# Machine-learning estimates for real and hypothetical materials (not simulated directly)

At the ML-r2SCAN meta-GGA level, V3Ni2Pt3 (space group Immm, no. 71) shows an electron spin polarisation at εF of 6 %.
At the ML-r2SCAN meta-GGA level, Hf4Ge2ZrN (space group P-3m1, no. 164) shows a real permittivity ε′ at 633 nm of 3.4.
At the ML-r2SCAN with HSE06 band edges level, the zirconium trialuminide/InGaP2(110) metal-semiconductor junction (remark: this method failed a lab check) shows a p-type barrier height of 1.03 eV.
At the ML-r2SCAN+rVV10 level, Y4RhSe2 (space group Cmcm, no. 63) shows a DOS at EF of 0.520 per eV per atom.